Estimates for ideal, clean interfaces

Compound & Functional & Work of separation (WoS) [J/m^2] \\
\hline
Fm-3m Ni(100) on I41md TaAs(101) & ML-r2SCAN+rVV10 & 3.78 \\
BeAl$_{2}$O$_{4}$ (010) (Pnma)/BeO (11$\bar{2}$0) (P6$_{3}$mc) & ML-r2SCAN+rVV10 & 1.24 \\